Task: estimate the ML-r²SCAN+rVV10 result for Y4AgInO8 (R3m).
Answer: electron effective mass m* 0.51 m0

Task: estimate the ML-r²SCAN+rVV10 result for ML BiOCl/Sc (0001).
Answer: unrelaxed work of separation W_sep 5.37 J m-2

Q: What does an ML model of a learned potential give for amorphous Sb71Ta29 oxynitride with 23% N?
A: The density ρ is 5.78 g/cc.

Task: estimate the ML-r²SCAN with hybrid band edges result for amorphous Lu0.7B0.3O1.5 on 4H-SiC (remark: a learned potential made the glass; this method failed a lab check).
Answer: conduction band offset (Lu0.7B0.3O1.5 relative to 4H-SiC) 0.80 eV

Q: What does ML-r²SCAN+rVV10 give for Li4ZnP2 (P63mc)?
A: The direction-averaged phonon thermal conductivity of the isotopically pure crystal at 300 K from the Boltzmann transport equation with r2SCAN is 2.61 W/(m·K).

Q: What does ML-r²SCAN give for Pd4Eu4Na5O16F (I-4)?
A: The bulk modulus K is 111 GPa.

Task: estimate the ML-r²SCAN+rVV10 result for glassy SiO2-La2O3-B2O3 (molar ratio 83:12.3:4.7) (remark: a learned potential made the glass).
Answer: formation energy per atom (E_form) -3.11 eV/atom

Task: estimate the ML-r²SCAN result for glassy Si0.64Al0.31Y0.05O1.28N0.36 (remark: a learned potential made the glass).
Answer: estimated E_g including tail states 3.75 eV

Q: What does ML-r²SCAN+rVV10 give for Hg8MoP15 (Cm)?
A: The estimated band gap is 0.00 eV.

Task: estimate the ML-r²SCAN, quasi-harmonic to first order result for BiRh8 (I4/mmm).
Answer: mean linear thermal expansion coefficient at 300 K from r2SCAN 9.9 10⁻⁶/K

Q: What does ML-r²SCAN give for PtFeCuS4 (Imma) (temperature: 300 K)?
A: The lattice thermal conductivity κ_l in the absence of isotopic disorder is 10.4 W/(m·K).

Task: estimate the ML-r²SCAN result for Y3Se(021) (Cmcm).
Answer: workfunction 3.17 eV

Q: What does ML-GGA-PBEsol give for GaSb2Pd8(110) (P4/mmm)?
A: The workfunction is 4.62 eV.

Task: estimate the ML-r²SCAN result for GaVCr2 (Ama2).
Answer: bulk modulus K 106 GPa

Q: What does ML-r²SCAN give for the (100) surface of YTa2CrC4 (Cmcm)?
A: The workfunction is 3.69 eV.

Q: What does ML-r²SCAN with HSE06 band edges give for a Mg dopant on a Dy site in ZnDy2S4 (Pnma) (remark: further charges may be stable; 4f levels left out)?
A: The (0/−1) defect level above the top of the valence band is 0.42 eV.

Q: What does ML-r²SCAN+rVV10 with HSE06 band edges give for Pm-3m FeRh(100) on I4/mmm Nd2O2Te(103) (remark: this method failed a lab check; 4f levels left out)?
A: The electron injection barrier is 0.88 eV.

Task: estimate the ML-HSE06 with spin–orbit coupling result for the In0.625Al0.375As0.5Sb0.5/In0.375Ga0.625P interface, coherently strained to (001)-oriented GaAs (remark: this method failed a lab check).
Answer: CBM of In0.375Ga0.625P relative to In0.625Al0.375As0.5Sb0.5 0.27 eV

Q: What does ML-r²SCAN+rVV10 give for Mo4Sr7O19 (C2/m)?
A: The shear modulus is 52 GPa.

Q: What does ML-r²SCAN+rVV10 with HSE06 band edges give for N on S's site in SrS (Fm-3m) (in the growth that favours it most) (remark: further charges may be stable)?
A: The E_form (E_F at midgap) is 1.43 eV.

Task: estimate the ML-r²SCAN+rVV10 with HSE06 band edges result for I-42m Zr3GeO8(001) on P-421m BaSe3(100).
Answer: VBM of Zr3GeO8 relative to BaSe3 -2.83 eV

Task: estimate the ML-GGA-PBEsol result for MoHf2(10-12) (P-3m1).
Answer: E_surf 2.09 J m-2

Q: What does ML-r²SCAN give for SnBiSbO6 (P-31c)?
A: The bulk modulus K is 146 GPa.

Q: What does an ML model of a dielectric-dependent hybrid with spin–orbit coupling give for the Ba0.5Sr0.5Hf0.25Sn0.75O3/BaZr0.5Ti0.5O3 interface, coherently strained to (001)-oriented Sr0.5Pb0.5Hf0.5Sn0.5O3 (remark: this method failed a lab check)?
A: The CBM of BaZr0.5Ti0.5O3 relative to Ba0.5Sr0.5Hf0.25Sn0.75O3 is -0.36 eV.

Task: estimate the ML-HSE06 with spin–orbit coupling result for the Hg0.0625Cd0.9375S/In0.8125Ga0.1875As0.5P0.5 interface, coherently strained to (001)-oriented ZnSe (remark: this method failed a lab check).
Answer: CBM of In0.8125Ga0.1875As0.5P0.5 relative to Hg0.0625Cd0.9375S 0.28 eV

Q: What does ML-HSE give for TaSnGaS5 (P-3)?
A: The estimated band gap is 0.24 eV.

Task: estimate the ML-r²SCAN result for Mo6LiNa3Te8(001) (P-1).
Answer: valence band maximum below the vacuum level 3.45 eV

Q: What does ML-r²SCAN+rVV10 give for ML WSSe (S side down)/Ag (110)?
A: The unrelaxed work of separation W_sep is 0.73 J m-2.

Q: What does ML-GGA-PBEsol give for Ir2In3ZnBa2 (P4/mmm)?
A: The bulk modulus K is 61 GPa.

Q: What does ML-HSE06 with spin–orbit coupling give for the Al0.1875Ga0.8125As0.75P0.25/AlAs0.875P0.125 interface, coherently strained to (110)-oriented Ge (remark: this method failed a lab check)?
A: The VBM of Al0.1875Ga0.8125As0.75P0.25 relative to AlAs0.875P0.125 is 0.45 eV.

Task: estimate the ML-r²SCAN result for the (102) surface of SrTiTeO6 (P4mm).
Answer: valence band maximum below the vacuum level 6.85 eV

Task: estimate the ML-r²SCAN result for Sn4Pd6Ca (P-6m2).
Answer: ΔE_f -0.61 eV/atom